Estimated by a model fitted to DFT

Q: What does estimated HSE06 hybrid DFT give for interstitial Co paired with an O substitutional on As in zinc blende GaAs [F4̄3m]?
A: The binding energy (positive if they attract) (O_As(+1) + Co_i(+1) → O_As–Co_i(+2)) is -0.11 eV.

Q: What does ML-estimated HSE06 hybrid DFT give for a F substitutional on O paired with an Ag substitutional on Zr in baddeleyite (ZrO₂) (remark: shallow levels aren't counted)?
A: The transition level below conduction band (+2/+1) is 5.04 eV.

Q: What does surrogate HSE06 hybrid DFT give for interstitial Ni paired with a Cd substitutional on Al in alpha-Al₂O₃ [R3̄c]?
A: The binding energy (positive if they attract) (Cd_Al(-1) + Ni_i(+1) → Cd_Al–Ni_i(0)) is 0.71 eV.

Task: estimate the surrogate HSE06 hybrid DFT result for a C substitutional on O paired with an As substitutional on Y in C-type Y₂O₃ (remark: shallow levels aren't counted).
Answer: transition level above valence band (+8/+6) 1.05 eV

Task: estimate the ML-predicted HSE06 hybrid DFT result for a W substitutional on Hf paired with a Ni substitutional on Hf in m-HfO₂.
Answer: binding energy (positive if they attract) (between neutral defects) 4.18 eV

Q: What does ML-predicted HSE06 hybrid DFT give for interstitial Cr paired with a Si substitutional on O in bixbyite In₂O₃?
A: The binding energy (positive if they attract) (between neutral defects) is 1.95 eV.

Task: estimate the ML-estimated HSE06 hybrid DFT result for a Mo substitutional on Si paired with a Be substitutional on C in 4H-SiC [P6₃mc] (remark: shallow levels aren't counted).
Answer: transition level above valence band (+2/+1) 0.03 eV

Q: What does estimated HSE06 hybrid DFT give for interstitial Fe paired with a substitutional Bi dopant in Si-I?
A: The binding energy (positive if they attract) (Bi_Si(+1) + Fe_i(0) → Bi_Si–Fe_i(+1)) is 0.03 eV.

Q: What does estimated HSE06 hybrid DFT give for a Sr substitutional on Si paired with a S substitutional on N in β-Si₃N₄ (remark: shallow levels aren't counted)?
A: The transition level below conduction band (+1/0) is 4.44 eV.

Task: estimate the surrogate HSE06 hybrid DFT result for interstitial Li paired with a F substitutional on N in h-BN (remark: shallow levels aren't counted).
Answer: transition level above valence band (+2/+1) 1.37 eV

Task: estimate the surrogate HSE06 hybrid DFT result for a Si substitutional on S paired with a Si substitutional on Mo in molybdenite (MoS₂) [P6₃/mmc].
Answer: binding energy (positive if they attract) (Fermi level at the conduction band's bottom) 0 eV

Q: What does ML-predicted HSE06 hybrid DFT give for Ag on Ge's site next to a vacancy of Ge in zinc-blende SiGe [F-43m] (an ordered alloy)?
A: The binding energy (positive if they attract) (Ag_Ge(-1) + v_Ge(-1) → Ag_Ge–v_Ge(-2)) is 1.33 eV.

Q: What does surrogate r2SCAN meta-GGA give for migration of the Si interstitial in zinc blende CdTe (charge state +2)?
A: The migration barrier is 0.75 eV.

Q: What does ML-predicted HSE06 hybrid DFT give for a Re substitutional on Al paired with a Fe substitutional on Al in wurtzite AlN?
A: The binding energy (positive if they attract) (Fe_Al(0) + Re_Al(+1) → Fe_Al–Re_Al(+1)) is 0.41 eV.

Task: estimate the estimated HSE06 hybrid DFT result for interstitial Li paired with an In substitutional on Sc in cubic Sc₂O₃ (remark: shallow levels aren't counted).
Answer: transition level above valence band (+1/-1) 5 eV

Q: What does surrogate HSE06 hybrid DFT give for an oxygen divacancy in B1 MgO?
A: The binding energy (positive if they attract) (v_O(+1) + v_O(+1) → v_O–v_O(+2)) is -0.28 eV.